Surrogate-model predictions

ML-predicted r2SCAN+rVV10 gives orthorhombic BaI2(001) deposited on rhombohedral CuGaO2(11-20) a separation work of 0.52 J/m².
ML-predicted r2SCAN+rVV10 gives tetragonal Ta2Si(112) deposited on monoclinic ZrS3(001) (remark: this method failed a lab check: work of separation) a separation work of 3.09 J/m².
ML-predicted r2SCAN+rVV10 gives Pnma Ni2Ge(001) on I41/a CaWO4(001) (remark: this method failed a lab check: work of separation) a separation work of 0.89 J/m².
ML-predicted r2SCAN+rVV10 predicts that a Sr(001) coating on MoN(0001) (δ-MoN structure) (remark: this method has passed no lab check, and failed one on pairs that react) has an ideal work of separation (W_sep) of 2.48 J/m².
ML-predicted r2SCAN+rVV10 gives cubic NiAl(110) deposited on zircon-type ThSiO4(100) (remark: this method failed a lab check: work of separation) a separation work of 1.02 J/m².
ML-predicted r2SCAN+rVV10 predicts that fluorite-type PtIn2(110) deposited on monoclinic LuNbO4(110) (remark: this method failed a lab check: work of separation) has a separation work of 0.83 J/m².
ML-predicted r2SCAN+rVV10 gives tetragonal Cu2HgSiTe4(110) deposited on tetragonal SrS2(112) a separation work of 0.81 J/m².
ML-predicted r2SCAN+rVV10 predicts that trigonal PtSe2(0001) deposited on hexagonal Zr(0001) has a separation work of 2.39 J/m².
ML-predicted r2SCAN+rVV10 predicts that P63mc MoN(11-20) on Pm-3m LaCd(111) has a separation work of 3.01 J/m².
ML-predicted r2SCAN+rVV10 gives P63/mmc Zr(0001) on R-3m KLaTe2(0001) (remark: this method failed a lab check: work of separation) a separation work of 0.47 J/m².
ML-predicted r2SCAN+rVV10 gives Fm-3m Ag(110) on Cmc21 Ag2GeS3(110) (remark: this method failed a lab check: work of separation) a separation work of 1.11 J/m².
ML-predicted r2SCAN+rVV10 gives B1 NdSb(100) deposited on cubic BP(100) (remark: this method failed a lab check: work of separation) a separation work of 2.06 J/m².